Properties predicted by machine learning (not simulated directly).

1. Nb4GeSiSr2 [P-6m2]: ML-r²SCAN T_lum (film thickness 10 nm) 27 %
2. VRuB₄ [P6/mmm]: ML-r²SCAN T_lum (film thickness 10 nm) 22 %
3. As2NiSn2 [C2/m]: ML-r²SCAN T_lum (film thickness 10 nm) 19 %
4. Sc4Ru3In [P4/mmm]: ML-r²SCAN T_lum (film thickness 10 nm) 31 %
5. La2PtCu3 [P6/mmm]: ML-r²SCAN T_lum (film thickness 10 nm) 41 %
6. Sc6NF3S2 [C2/m]: ML-r²SCAN T_lum (film thickness 10 nm) 43 %
7. Mn₂O₃F [Imma]: ML-r2SCAN+U T_lum (film thickness 10 nm) 64 %
8. PbMgAuIn [Imm2]: ML-r²SCAN T_lum (film thickness 10 nm) 17 %
9. Y₂ScHg₆ [P6/mmm]: ML-r²SCAN T_lum (film thickness 10 nm) 29 %
10. CrNi₂Al₅ [I4/mmm]: ML-r²SCAN T_lum (film thickness 10 nm) 21 %
11. La₆Rh₂GaN [R3]: ML-r²SCAN T_lum (film thickness 10 nm) 30 %
12. AcSc₆SbTe₅S₃ [Pm]: ML-r²SCAN T_lum (film thickness 10 nm) 52 %